## trigonal HfTe2(0001) on top of tetragonal CuGaSe2(101)
ML-r²SCAN+rVV10 results
interface dipole potential step ΔV: -0.04 eV

## hexagonal InMnY3O7 (#173)
ML-r2SCAN results
F_vib(1000 K): -250 meV atom⁻¹

## triclinic Bi3Ag3Dy8Te12S8 (#2), at 300 K
ML-r²SCAN+rVV10 results
coherence contribution to lattice thermal conductivity in percent: 22.0

## ScIn3Ti2Se10 (C2/m)
ML-r²SCAN+rVV10 results
energy separation to the next conduction band: 0.07 eV

## orthorhombic CuYS2 (#62), antisite Y on the Cu sublattice, in the growth that favours it most
ML-r²SCAN with HSE06 band edges results
remark: further charges may be stable
defect formation energy ΔHD,q (q = -1, EF = EV): 7.39 eV

## ScB2/c-BN(001)
ML-r²SCAN with HSE06 band edges results
remark: this method failed a lab check
p-type Schottky barrier: 2.96 eV

## hexagonal Fe3NbScGe (#186)
ML-r2SCAN results
stiffness coefficient c11: 289 GPa

## melt-quenched amorphous (SiO2)0.953(Nb2O5)0.047
ML-r²SCAN with HSE06's shift results
remark: a learned potential made the glass; this method failed a lab check
refractive index (633 nm): 1.513

## tetragonal AgNb2Mg2 (#139)
ML-r2SCAN results
stiffness coefficient c11: 155 GPa

## monoclinic Sm4Pr8Sb6As3P3 (#10)
ML-r²SCAN+rVV10 results
rms electron group velocity at EF: 5.03 ×10⁵ m/s

## cubic Ti2Si65Sn (#215)
ML-r2SCAN results
g(EF): 0.121 per eV per atom

## rhombohedral Ni2VTi2 (#166)
ML-r2SCAN results
B/G: 2.77

## hexagonal Ir3Mg4 (#191)
ML-r2SCAN results
first (lowest) plasmon energy: 13.2 eV

## monoclinic ZnHLaO3 (#14)
ML-r²SCAN+U+rVV10 shifted to the HSE06 gap results
long-wavelength refractive index: 1.90

## orthorhombic NiMnCaO4 (#62)
ML-HSE06 results
refractive index (RI): 2.31

## trigonal WMnNiO6 (#163), at 300 K
ML-r²SCAN+U results
median lifetime of heat-carrying phonons: 16.9 ps

## hexagonal Au3Ag2Sr (#191)
ML-r2SCAN results
stiffness coefficient c44: 27.1 GPa

## orthorhombic Cu4Ti3Ge4 (#71)
ML-r2SCAN results
imaginary part of the interband dielectric function at 0.5 eV: 43.6

## orthorhombic PtTl2Cl4 (#32)
ML-HSE06 results
birefringence magnitude: 0.096

## monoclinic Bi4Cu2CrLuO12 (#12)
ML-r²SCAN+U shifted to the HSE06 gap results
n (E ∥ c, λ = 589 nm): 2.71

## monoclinic V2NbTe6 (#12)
ML-r²SCAN+rVV10 results
energetic preference for ferromagnetism over the lowest-lying alternative ordering: -6 meV per magnetic atom

## cubic HgSe (#216), Se vacancy defect, in the growth that favours it most
ML-r²SCAN with HSE06 band edges results
remark: further charges may be stable
defect formation energy ΔHD,q (q = -1, EF = EV): 1.71 eV

## Zr3SnO4F6 (Fm-3m)
ML-r2SCAN results
electron effective mass for density of states calculations: 3.2 m_0

## orthorhombic Mo3W2V (#65)
ML-r2SCAN results
longitudinal acoustic velocity: 5.92 km s⁻¹

## rhombohedral RbAl3S2O14H6 (#166)
ML-r2SCAN results
predicted change in band gap per unit volumetric strain: -5.34 eV

## trigonal Ni2SrF6 (#162)
ML-r²SCAN+U shifted to the HSE06 gap results
refractive index at a wavelength of 589 nm: 1.48

## triclinic MnLaGeO5 (#2)
ML-HSE06 results
normal-incidence reflectance below the band gap: 0.115

## monoclinic GeHNO3 (#14)
ML-r²SCAN+U+rVV10 shifted to the HSE06 gap results
Abbe no.: 46.8

## trigonal Ca5Ru2Sc4 (#162)
ML-r2SCAN results
imaginary part of the interband dielectric function at 1 eV: 27.9

## LuLaSi2 (Pmc21)
ML-r2SCAN results
imaginary part of the interband dielectric function at 1 eV: 22.2

## triclinic C12H12Br3B2Sb (#2)
ML-r²SCAN+rVV10 results
electron effective mass for density of states calculations: 4.0 m_0

## YNiAuSn (F-43m)
ML-r2SCAN results
heat of formation with spin-orbit effects included: -0.57 eV per atom